Machine-learning estimates, not calculations

Crystal	Space group	System	Theory	Remark	Result
bixbyite Sc2O3	-	Zr substituting for Sc directly beside Cl occupying one O site	ML-HSE06	shallow levels aren't counted	ε(-1/-2) above the valence band maximum 5.55 eV
4H-SiC	-	Lu_Si-V_C complex	surrogate HSE06	shallow levels aren't counted	transition level above valence band (+1/0) 1.68 eV
monoclinic ZrO2	P21/c	C_i-H_i complex	surrogate HSE06	shallow levels aren't counted	transition level above valence band (-1/-3) 4.71 eV
zinc-blende CdTe	-	extra Te atom between lattice sites adjacent to a single Ag atom replacing Cd	ML-HSE06	shallow levels aren't counted	energy of the 0/-1 transition above the valence band top 0.6 eV